According to ML-r²SCAN+rVV10, Im-3m Nb(110) on Pm-3m BaSnO3(100), fit 3 has a potential step due to the interface dipole of 1.1 eV.